Approximate values from a learned model for known or invented materials (not calculations).

Crystal	Symmetry	Method	r²SCAN bandgap excluding SOC [eV]
orthorhombic Al4SrS7	Pmn2_1, no. 31	ML-r²SCAN	3.84
monoclinic YRbFrSeI3	Cc, no. 9	ML-r²SCAN	3.05
Ba2BiSbO6	C2/m	ML-r²SCAN	2.27
rhombohedral YTl2CsBr6	R3, no. 146	ML-r²SCAN	4.16
triclinic C12H5N5O2Ge6	P-1, no. 2	ML-r²SCAN	1.57
Ba6La3TaV2O18	C2	ML-r²SCAN	2.69
triclinic Ge18H14O3	P-1, no. 2	ML-r²SCAN	1.38
C14H21NO	P21	ML-r²SCAN	4.14
monoclinic Ge18H8O2Se2	P2_1/c, no. 14	ML-r²SCAN	0.84
orthorhombic C6H10V2O4	Ibam, no. 72	ML-r²SCAN	1.76
monoclinic Zr13F16S5	P2_1, no. 4	ML-r²SCAN	0.64
LiPS2	C2/c	ML-r²SCAN	1.44